Estimated by a model fitted to DFT

When Ge replacing a Si atom beside an As_Si substitution in beta-SiC is calculated with ML-estimated HSE06, the binding energy associated with As_Si(+1) + Ge_Si(0) → As_Si–Ge_Si(+1) is -0.05 eV.
When interstitial F beside Te at a Ge site in germanium is calculated with surrogate HSE06, the binding energy for Te_Ge(+2) + F_i(-1) → Te_Ge–F_i(+1) is 0.79 eV.
We ran ML-HSE06 on substitutional N on the P site in the first coordination shell of Sn at a site normally held by In in zinc-blende InP (F-43m) and found that its complex binding energy for total charge -1 is 0.02 eV.
We ran surrogate HSE06 on W substituting for Ga beside a B_Ga substitution in α-GaN and found that its charge-conserving binding energy for B_Ga(0) + W_Ga(+2) → B_Ga–W_Ga(+2) is 0.28 eV.
When substitutional Na on the Zn sublattice paired with a Cr_i interstitial in zinc-blende ZnS (F-43m) is calculated with estimated HSE06, the binding energy (positive if they attract) (between neutral defects) is 3 eV.
When a Mg atom occupying a Ga site next to Mo at a Ga site in β-Ga2O3 is calculated with surrogate HSE06, the binding energy (Fermi level at the conduction band's bottom) is 0.02 eV.
When Ni on C moving with a neighbouring V_C in rock-salt TaC is calculated with ML-estimated r2SCAN, the migration barrier is 4.03 eV.
We ran ML-predicted HSE06 on the Sn_Al substitutional defect paired with La occupying one Al site at nearest-neighbour distance in wurtzite AlN (remark: shallow levels aren't counted) and found that its transition level below conduction band (+1/-1) is 1.23 eV.
We ran ML-predicted r2SCAN on Pd_i(0) in La2O3 (hexagonal) and found that its rate-limiting migration barrier is 0.62 eV.
We ran estimated HSE06 on Si_Te + V_Te complex, q = +2 in CdTe (F-43m) (zinc-blende) and found that its energy barrier for diffusion (excluding formation) is 1.1 eV.
We ran ML-predicted HSE06 on As in place of one N atom paired with C replacing a B atom in c-BN (remark: shallow levels aren't counted) and found that its location of ε(+1/-1) above the valence band edge is 4.61 eV.
When the nearest-neighbour pair of Al substituting for Si and Lu substituting for Si in α-quartz SiO2 is calculated with ML-HSE06 (remark: shallow levels aren't counted), the location of ε(+1/0) above the valence band edge is 0.76 eV.
When the C interstitial and one Lu atom in place of a host Y atom side by side in cubic Y2O3 (Ia-3) is calculated with estimated HSE06 (remark: shallow levels aren't counted), the location of ε(-1/-2) above the valence band edge is 3.88 eV.
When interstitially diffusing As, q = +1 in TiO2 (anatase) is calculated with estimated HSE06, the kinetic barrier to long-range diffusion is 1.25 eV.
When a complex of the O_i defect and a single I atom replacing F at nearest-neighbour separation in CaF2 (Fm-3m) is calculated with ML-estimated HSE06 (remark: shallow levels aren't counted), the ε(-1/-2) referenced to the valence band edge is 5.02 eV.
We ran ML-estimated HSE06 on a complex of interstitial Fe and interstitial O in monoclinic HfO2 (remark: shallow levels aren't counted) and found that its energy of the +4/+3 transition below the conduction band bottom is 5.03 eV.
When Ti_Al bound to a nearest-neighbour Al vacancy in Al (Fm-3m) (fcc) is calculated with surrogate r2SCAN, the migration barrier is 1.4 eV.
When Lu replacing a Sn atom beside Lu substituting for Sn in rutile SnO2 is calculated with surrogate HSE06, the binding energy of the -1 complex is 0.46 eV.
We ran surrogate HSE06 on the Br_O-Zr_In complex in crystalline InGaZnO4, with Ga and Zn ordered in rows and found that its Fermi-level-dependent binding energy at the valence band's top is -0.59 eV.
When Re_Au bound to a nearest-neighbour Au vacancy in Au (fcc) is calculated with ML-predicted r2SCAN, the hopping barrier for long-range diffusion is 1.4 eV.
When one Na atom in place of a host Zr atom and the B-on-Hf substitution on neighbouring sites in HfZrO4 (Pc) (an ordered alloy) is calculated with surrogate HSE06 (remark: shallow levels aren't counted), the transition level above valence band (-1/-2) is 1.4 eV.
When the Zn-on-Al substitution and the Al_O substitutional defect side by side in α-Al2O3 is calculated with ML-estimated HSE06 (remark: shallow levels aren't counted), the ε(+4/+2) referenced to the valence band edge is 2.78 eV.
We ran estimated HSE06 on Zn occupying one Mo site and N at an interstitial site on neighbouring sites in 2H-MoS2 (P63/mmc) and found that its binding energy of the -2 complex is 1.18 eV.
When Y at a site normally held by Al directly beside the Y_Al substitutional defect in rhombohedral perovskite LaAlO3 is calculated with ML-HSE06, the charge-neutral pair binding energy is -0.02 eV.
When migration of interstitial Cl in ZrO2 (P21/c) (monoclinic, charge +3) is calculated with ML-r2SCAN, the migration barrier is 2.06 eV.
We ran ML-estimated HSE06 on the Fe interstitial directly beside Si occupying one Sb site in zinc-blende GaSb (F-43m) and found that its binding energy evaluated at mid-gap is 0.29 eV.
When Sn on the N site paired with a N vacancy in rock-salt TiN is calculated with ML-predicted r2SCAN, the migration enthalpy is 4.03 eV.
When the nearest-neighbour pair of Li at an interstitial site and the H_i defect in diamond is calculated with ML-HSE06 (remark: shallow levels aren't counted), the +2/+1 ionization level above the VBM is 0.16 eV.
We ran ML-HSE06 on a nearest-neighbor pair of a Cr interstitial and an Ag atom occupying a Zn site in wurtzite ZnO (remark: shallow levels aren't counted) and found that its location of ε(+2/+1) above the valence band edge is 0.92 eV.
We ran ML-predicted HSE06 on the nearest-neighbour configuration of a single B atom replacing Be and N at an interstitial site in wurtzite BeO and found that its energy lowering upon pairing, B_Be(+1) + N_i(+1) → B_Be–N_i(+2) is -0.04 eV.
When a single Li interstitial as a nearest neighbour of one Na atom in an interstitial position in diamond cubic Si (Fd-3m) is calculated with ML-HSE06, the binding energy of the pair in charge state +2 is -0.33 eV.
We ran ML-estimated r2SCAN on Na(i) with charge +1 in zinc-blende GaP and found that its rate-limiting migration barrier is 1.02 eV.